Rough figures, taken from calculations and perturbed at random

compound	symmetry	system	method	remark	result
2H-AlN	-	nearest-neighbor pair of Hf on the Al site and substitutional Hf on the Al sublattice	approximate HSE06	-	defect-pair binding energy for Hf_Al(0) + Hf_Al(+1) → Hf_Al–Hf_Al(+1) 0.94 eV
α-quartz SiO2	-	nearest-neighbor pair of phosphorus on the silicon site and an arsenic atom occupying a silicon site	approximate HSE06	the host may rearrange around As_Si–P_Si(0)	transition level above valence band (+2/0) 2.99 eV
HfZrO4	Pc	Ti on the Hf sublattice directly beside Ga substituting for Hf, an ordered alloy	approximate HSE06	-	ε(-1/-2) above the valence band maximum 3.48 eV
baddeleyite-type HfO2	-	complex of tantalum substituting for hafnium and a hydrogen interstitial	approximate HSE06	-	pair binding energy (Ta_Hf(+1) + H_i(+1) → Ta_Hf–H_i(+2)) -0.11 eV